{"formula": "K(110) deposited on KMgF₃(110)", "xc": "ML-r2SCAN+rVV10", "remark": "this method failed a lab check", "work of separation [J/m²]": 0.3}
{"formula": "Rh(111) deposited on Ti-terminated Ti₃AlC₂(0001)", "xc": "ML-r2SCAN+rVV10", "remark": "this method failed a lab check", "work of separation [J/m²]": 6.1}
{"formula": "Pb(111) deposited on WB(112)", "xc": "ML-r2SCAN+rVV10", "remark": "this method failed a lab check", "work of separation [J/m²]": 1.5}
{"formula": "Pt(001) deposited on Ti-terminated Ti₂GaC(0001)", "xc": "ML-r2SCAN+rVV10", "remark": "this method failed a lab check", "work of separation [J/m²]": 6.4}
{"formula": "Sr(111) deposited on B-terminated Mo₂B(001)", "xc": "ML-r2SCAN+rVV10", "remark": "this method failed a lab check", "work of separation [J/m²]": 2.1}
{"formula": "Au(111) deposited on V-terminated V₂AlC(0001)", "xc": "ML-r2SCAN+rVV10", "remark": "this method failed a lab check", "work of separation [J/m²]": 4.2}
{"formula": "AgMg(110) deposited on α-cristobalite-type SiO₂(101)", "xc": "ML-r2SCAN+rVV10", "remark": "this method failed a lab check", "work of separation [J/m²]": 0.2}
{"formula": "Fe(110) deposited on Si-terminated V₃Si(111)", "xc": "ML-r2SCAN+rVV10", "remark": "this method failed a lab check", "work of separation [J/m²]": 4.2}
{"formula": "Ga(010) on Mo2C(111) (ζ-Fe2N structure)", "xc": "ML-r2SCAN+rVV10", "remark": "this method failed a lab check", "work of separation [J/m²]": 2.9}
{"formula": "Bi(0001) deposited on NiSi(011)", "xc": "ML-r2SCAN+rVV10", "remark": "this method failed a lab check", "work of separation [J/m²]": 1.0}
{"formula": "V(110) deposited on TaB(101)", "xc": "ML-r2SCAN+rVV10", "remark": "this method failed a lab check", "work of separation [J/m²]": 5.1}
{"formula": "W(110) deposited on MoO₃(100)", "xc": "ML-r2SCAN+rVV10", "remark": "this method failed a lab check", "work of separation [J/m²]": 2.5}
{"formula": "W(110) deposited on BiOCl(001)", "xc": "ML-r2SCAN+rVV10", "remark": "this method failed a lab check", "work of separation [J/m²]": 0.7}
{"formula": "Bi(0001) deposited on Pd₂Si(11−21)", "xc": "ML-r2SCAN+rVV10", "remark": "this method failed a lab check", "work of separation [J/m²]": 1.1}
{"formula": "Ta(110) on CdF2(111) (fluorite structure)", "xc": "ML-r2SCAN+rVV10", "remark": "this method failed a lab check", "work of separation [J/m²]": 1.8}
{"formula": "Ga(010) deposited on Sr-terminated SrHfO₃(101)", "xc": "ML-r2SCAN+rVV10", "remark": "this method failed a lab check", "work of separation [J/m²]": 1.1}
{"formula": "Al(001) deposited on MgWO₄(−111)", "xc": "ML-r2SCAN+rVV10", "remark": "this method failed a lab check", "work of separation [J/m²]": 0.9}
{"formula": "Cu(111) on TiO2(100) (rutile structure)", "xc": "ML-r2SCAN+rVV10", "remark": "this method failed a lab check", "work of separation [J/m²]": 0.7}
{"formula": "Rh(001) deposited on SnO(001)", "xc": "ML-r2SCAN+rVV10", "remark": "this method failed a lab check", "work of separation [J/m²]": 2.5}
{"formula": "Pd(111) deposited on MgTiO₃(10−14)", "xc": "ML-r2SCAN+rVV10", "remark": "this method failed a lab check", "work of separation [J/m²]": 1.1}
{"formula": "Tl(0001) deposited on N-terminated Ti₃AlN(111)", "xc": "ML-r2SCAN+rVV10", "remark": "this method failed a lab check", "work of separation [J/m²]": 1.3}
{"formula": "Tl(0001) deposited on La₂SiO₅(100)", "xc": "ML-r2SCAN+rVV10", "remark": "this method failed a lab check", "work of separation [J/m²]": 0.6}
{"formula": "In(101) deposited on Bi₂O₃(010)", "xc": "ML-r2SCAN+rVV10", "remark": "this method failed a lab check", "work of separation [J/m²]": 0.5}
{"formula": "Ca(001) deposited on W-terminated W₂B(001)", "xc": "ML-r2SCAN+rVV10", "remark": "this method failed a lab check", "work of separation [J/m²]": 2.2}